A fitted model's guesses for known or invented materials (not first-principles results):

We ran ML-DFT (r2SCAN) on cubic AlPtZn2 (Fm-3m, no. 225) and found that its wavelength of the reflectance dip is 562 nm.
When Nb3TlBi5 (P6/mmm) is calculated with ML-r2SCAN+rVV10, the wavelength of the reflectance dip is 515 nm.